# Estimates from a network trained on simulations for real and hypothetical materials

crystal & space group & theory & predicted band-gap energy [eV] \\
\hline
Mg6Zn5Ga & I4/mcm & ML-r2SCAN & 0.0 \\